Estimates from a network trained on simulations for materials that may not exist (not calculations):

CaLaPt2As2 in P-3m1 by ML-r2SCAN → width of hyperbolic range 0.29 eV
Ba3 Gd1 Te4 in Cmmm, No. 65 by ML-r²SCAN+rVV10 → width of hyperbolic range 0.00 eV